CaPt4Au [F-43m], neutral vacant Au site, Au-rich chemical potentials by ML-DFT (r2SCAN) => energy of formation 0.9 eV
Immm K2PtS2(011) grown on Fd-3m Si(100) by ML-r2SCAN+rVV10 with HSE06 band edges => VBO (K2PtS2 − Si) -1.1 eV